Neither calculated nor measured, every value below is a machine-learned model's estimate of what the named method would find. Some random noise has been added.

For a system consisting of the Au(001)-on-CaMoO4(001) (scheelite structure) interface carrying 2.8 H atoms per square nanometre (remark: this method failed a lab check: a work of adhesion's change between two substrates), the surrogate r2SCAN+rVV10 work of separation after relaxation is 0.54 J/m2.
The relaxed adhesion energy (work per area to split the interface, minimized over which surface keeps the impurity) obtained with surrogate r2SCAN for Rh(001) deposited over B at a dose of 2.4e14 cm^-2 on O-ended PdCoO2(0001) (delafossite structure) (remark: not checked against measurements) is 2.04 J/m2.
The surrogate r2SCAN relaxed work of separation (cost per unit area of detaching the film, with the impurity on the more favourable face) for Nb(110) deposited over 8.9 atoms of Al per square nanometre on Si-ended X1 oxyorthosilicate-type La2SiO5(010) (remark: not checked against measurements) is about 0.98 J/m2.
In surrogate r2SCAN, the interfacial work of separation (both surfaces relaxed, impurity retained by the one that binds it more strongly) associated with the Au(111)/FeSi-type CoSi(110) stack with 7.4 atoms/nm² of H between the layers (remark: not checked against measurements) is 1.2 J/m².
When an interface holding Si at a dose of 1.3e15 cm^-2 between Sr(001) and YSi(010) (CrB structure) (remark: this method has passed no lab check, and failed one on pairs that react) is treated with surrogate r2SCAN+rVV10, the relaxed work of separation (impurity left on the energetically preferred surface) is 1.4 J/m2.
For Cu(001) on TiSi-ended Ti5Si3(10-11) (Mn5Si3 structure) with Cl at 0.26 monolayer coverage where the two meet (remark: this method has passed no lab check, and failed one on pairs that react), the impurity-modified work of separation expected from surrogate r2SCAN+rVV10 is 1.3 J/m².
Entry for the Ag(111)/Mn5Si3-type Ti5Si3(10-10) stack with B at a coverage of 1.05 ML between the layers (remark: not checked against measurements): surrogate r2SCAN film-substrate work of separation (including relaxation, with the impurity remaining on the surface where it is more stable) = about 1.62 J/m².
The value we adopt for the surrogate r2SCAN+rVV10 relaxed film-substrate work of separation of Zn(0001) deposited over Mg at 0.40 monolayer coverage on YF3(010) (β-YF3 structure) (remark: this method failed a lab check: a work of adhesion's change between two substrates) is 0.92 J/m2.
Applied to rock salt-type ZrC(110) covered first with 8.0 atoms/nm² of N and then with Mo(110) (remark: not checked against measurements), surrogate r2SCAN gives the relaxed adhesion energy (work per area to split the interface, minimized over which surface keeps the impurity) as about 3.9 J/m2.
Next is CuZn(110) on CuAl2-type Ni2B(101) with S at a dose of 6.3e14 cm^-2 where the two meet (remark: this method has passed no lab check, and failed one on pairs that react), where surrogate r2SCAN+rVV10 puts the interfacial work of separation at 1.19 J/m2.
Density functional theory with surrogate r2SCAN+rVV10 puts the relaxed work of separation for a layer of In(101) on a substrate of HfO2(-111) (baddeleyite structure) with 4.6e14 Cr atoms per square centimetre sandwiched between them (remark: this method failed a lab check: a work of adhesion's change between two substrates) at 0.8 J/m2.
Surrogate r2SCAN | the Ta(110)/molybdenum disilicide-type WSi2(101) interface after the addition of a sheet density of 1.4e15 C atoms per cm² (remark: not checked against measurements) | work of separation (relaxed separated slabs minus the joined interface, per unit area, with the impurity on its preferred side) | 1.66 J/m²
The surrogate r2SCAN+rVV10 impurity-modified work of separation for the Fe(110)/Hf-ended SrHfO3(010) (orthorhombic perovskite structure) interface after the addition of H at 0.33 monolayer coverage (remark: this method failed a lab check: a work of adhesion's change between two substrates) is 1.2 J/m².
For the relaxed work of separation for X2 oxyorthosilicate-type Y2SiO5(-111) covered first with Cr at a dose of 2.6e14 cm^-2 and then with Pd(001) (remark: this method failed a lab check: a work of adhesion's change between two substrates), the surrogate r2SCAN+rVV10 value is 1.5 J/m².
According to surrogate r2SCAN+rVV10, the interfacial work of separation (both surfaces relaxed, impurity retained by the one that binds it more strongly) for RuAl(110)/rock salt-type NaCl(110) with Cr at a coverage of 0.83 ML between film and substrate (remark: this method failed a lab check: a work of adhesion's change between two substrates) equals 0.8 J/m2.
